Surrogate-model predictions

crystal  space group  system  functional  remark  result
alpha-quartz SiO₂  -  K_{Si}–V_{O} complex  ML-DFT-HSE06  -  association energy for neutral pair from neutral constituents (positive if bound) 6.18 eV
monoclinic ZrO2  P21/c  Al on Zr's site next to interstitial Na  surrogate DFT-HSE06  -  association energy for Al_{Zr}[0] + Naᵢ[+1] -> (Al_{Zr}-Naᵢ)[+1] (positive if bound) 0.77 eV
rutile TiO2  P42/mnm  Al on Ti's site next to C on Ti's site  ML-DFT-HSE06  -  association energy for Al_{Ti}[+1] + C_{Ti}[+1] -> (Al_{Ti}-C_{Ti})[+2] (positive if bound) 0.68 eV
monoclinic HfO2  P21/c  In on Hf's site next to interstitial O  estimated DFT-HSE06  -  association energy for neutral pair from neutral constituents (positive if bound) 0.9 eV
GaSb  F4̄3m  diffusion of the Sr_{Ga}-V_{Ga} complex, zinc-blende, +2 charge state  surrogate DFT-r2SCAN  -  migration barrier 1.98 eV
diamond cubic Si  -  defect pair of a substitutional As impurity and a vanadium interstitial defect  ML-estimated DFT-HSE06  -  association energy for As_{Si}[+1] + vanadiumᵢ[0] -> (As_{Si}-vanadiumᵢ)[+1] (positive if bound) 0.16 eV
wurtzite AlN  P6₃mc  Li_{Al}–Sn_{Al} complex  ML-DFT-HSE06  shallow levels aren't counted  charge-state transition level (+1/0) referenced to the VBM 0.67 eV
C  Fd3̄m  diffusion of the Ag_{C}-V_{C} complex, diamond-cubic, +1 charge state  estimated DFT-r2SCAN  -  migration barrier 8.28 eV
CuAu-I ordered InGaAs₂  P4̄m2  Cu_{In}–Sc_{Ga} complex, alloy in an ordered configuration  estimated DFT-HSE06  shallow levels aren't counted  charge-state transition level (-1/-2) referenced to the VBM 0.34 eV
AlAs  F4̄3m  interstitial Ga diffusion, zinc-blende, +1 charge state  ML-estimated DFT-HSE06  -  migration barrier 1.23 eV
bixbyite Y₂O₃  -  In_{Y}–Zr_{Y} complex  surrogate DFT-HSE06  -  association energy for In_{Y}[-1] + Zr_{Y}[0] -> (In_{Y}-Zr_{Y})[-1] (positive if bound) 0.56 eV
4H-SiC  P63mc  vacancy of Si next to interstitial Ni  estimated DFT-HSE06  shallow levels aren't counted  charge-state transition level (0/-1) referenced to the VBM 1.5 eV
sphalerite-type CdTe  -  I_{Te}–Sn_{Cd} complex  ML-estimated DFT-HSE06  shallow levels aren't counted  charge-state transition level (+3/+1) under the CBM 1.17 eV
alpha-quartz GeO₂  -  V_{Ge}–Beᵢ complex  estimated DFT-HSE06  -  association energy for neutral pair from neutral constituents (positive if bound) 6.81 eV
β-Ga2O3  C2/m  Sn on Ga's site next to interstitial Ga  estimated DFT-HSE06  -  association energy for Sn_{Ga}[+1] + Gaᵢ[+3] -> (Sn_{Ga}-Gaᵢ)[+4] (positive if bound) -1.18 eV
zincblende InP  F4̄3m  Coᵢ–Oᵢ complex  ML-DFT-HSE06  -  association energy for Coᵢ[+1] + Oᵢ[0] -> (Coᵢ-Oᵢ)[+1] (positive if bound) 0.31 eV
Al₂O₃  C2/m  interstitial Ta diffusion, θ-phase, +2 charge state  surrogate DFT-r2SCAN  -  migration barrier 1.31 eV
zircon-type HfSiO₄  -  Fe_{Hf}–Nᵢ complex  estimated DFT-HSE06  shallow levels aren't counted  charge-state transition level (+2/+1) referenced to the VBM 1.04 eV
InGaZnO4  P2/m  K on Zn's site next to Mg on Ga's site, an ordered alloy  surrogate DFT-HSE06  -  association energy for neutral pair from neutral constituents (positive if bound) 0.71 eV
wurtzite GaN  -  Cu_{Ga}–Fᵢ complex  ML-estimated DFT-HSE06  -  association energy for Cu_{Ga}[0] + Fᵢ[+1] -> (Cu_{Ga}-Fᵢ)[+1] (positive if bound) 0.76 eV
bixbyite In₂O₃  -  C_{O}–Coᵢ complex  surrogate DFT-HSE06  -  association energy for Fermi level at the host's own trapped hole's level (positive if bound) -3.93 eV
GaAs  F4̄3m  interstitial Ge diffusion, zinc-blende, +4 charge state  ML-estimated DFT-r2SCAN  -  migration barrier 1.66 eV
Ge  Fd-3m  Ti migration by the vacancy mechanism, diamond-cubic, on Ge's site, paired with a vacancy of Ge, charge +1  ML-DFT-r2SCAN  -  migration barrier 1.44 eV
sinoite (Si₂N₂O)  -  Al_{Si}–In_{Si} complex  ML-estimated DFT-HSE06  -  association energy for Al_{Si}[0] + In_{Si}[0] -> (Al_{Si}-In_{Si})[0] (positive if bound) 0.43 eV